Estimates for ideal, clean interfaces

## hexagonal NbN(10-12) on a cubic Ir₃Ge₇(100) substrate
ML-r²SCAN+rVV10 results
ideal work of separation: 4 J/m2

## cubic Nb₃Ge(110) on a hexagonal Re(0001) substrate
ML-r²SCAN+rVV10 results
ideal work of separation: 4.8 J/m2

## H-phase Ti₂AlN(0001) on an α-CaF₂(111) substrate
ML-r²SCAN+rVV10 results
remark: this method failed a lab check: work of separation
ideal work of separation: 0.8 J/m2

## orthorhombic Ru₂Si(010) on a MgCu2-type YPt₂(110) substrate
ML-r²SCAN+rVV10 results
ideal work of separation: 3.9 J/m2